Machine-learning estimates for real and hypothetical materials (not calculations)

CdGeAs2 (cadmium germanium arsenide) in I-42d, substitutional selenium on the arsenic site; ML-r²SCAN+rVV10 with HSE06 band edges (remark: further charges may be stable); (+1/0) CTL above the VBM 0.51 eV
MgZn8TeSe8 in P1, selenium self-interstitial; ML-HSE (remark: further charges may be stable); (+1/0) CTL above the VBM 0.30 eV
C6H8N6 in C2/c, nitrogen-on-carbon antisite defect; ML-r²SCAN with HSE06 band edges (remark: further charges may be stable); (+1/0) CTL above the VBM 1.27 eV
V2O3(SeO3)2 in P21/c, lithium at an interstitial site; ML-HSE (remark: further charges may be stable); (+1/0) CTL above the VBM 2.40 eV
Zn2Si2AsP3 in C2, substitutional aluminum on the zinc site; ML-HSE (remark: further charges may be stable); (+1/0) CTL above the VBM 1.85 eV
Sb2SiS6 in C2/c, interstitial Si; ML-DD-RSH-CAM (remark: further charges may be stable); (+1/0) CTL above the VBM 1.73 eV
Al7ZnAs7Se2S28 in P-1, S vacancy; ML-DD-RSH-CAM (remark: further charges may be stable); (+1/0) CTL above the VBM 1.05 eV
In2Ti2O7 in C2/m, Nb on Ti's site; ML-HSE (remark: further charges may be stable); (+1/0) CTL above the VBM 4.19 eV